{"compound": "Hf7Pt8Sn4Sb4", "space_group": "I-4m2, no. 119", "method": "ML-r2SCAN+rVV10", "shear modulus μ [GPa]": 63}
{"compound": "BeZnSi2As4", "space_group": "I-4, no. 82", "method": "ML-r2SCAN", "bulk modulus B [GPa]": 80}
{"compound": "La2FeSi4", "space_group": "Amm2, no. 38", "method": "ML-r2SCAN, quasi-harmonic to first order", "r²SCAN orientation-averaged coefficient of linear thermal expansion at 300 K [×10⁻⁶ K⁻¹]": 11}
{"compound": "Sn3Sb2As", "space_group": "I4/mmm, no. 139", "method": "ML-r2SCAN+rVV10", "predicted VBM–CBM gap [eV]": 0.0}
{"compound": "(0001)-oriented Na10Mn7Al12O36 surface", "space_group": "P3, no. 143", "method": "ML-r2SCAN", "ionization potential (IP) [eV]": 2.8}
{"compound": "C12H32F2CaN4O6", "space_group": "P-1, no. 2", "method": "ML-r2SCAN+rVV10", "effective mass (holes) [m0]": 18}
{"compound": "Li2MnF6", "space_group": "P-3m1", "method": "ML-r2SCAN and HSE06", "ε(0)": 7}
{"compound": "Sc8NiPt3", "space_group": "P63mc, no. 186", "method": "ML-r2SCAN", "predicted VBM–CBM gap [eV]": 0.0}
{"compound": "Ge22As19S59 glass", "method": "ML-r2SCAN with HSE06's shift", "remark": "a learned potential made the glass; this method failed a lab check", "predicted E_g (Tauc) [eV]": 2.1}
{"compound": "monoclinic AgO", "method": "ML-r2SCAN", "isotopically pure average lattice thermal conductivity at 300 K (r2SCAN, BTE) [W/(m·K)]": 7}
{"compound": "Fe6Pt3C", "space_group": "Pca21, no. 29", "method": "ML-r2SCAN", "bulk modulus B [GPa]": 196}
{"compound": "ordered Ga0.5Sc0.5N", "space_group": "Pmc21, no. 26", "method": "ML-r2SCAN", "clamped-ion dielectric permittivity ε(∞)": 6.0}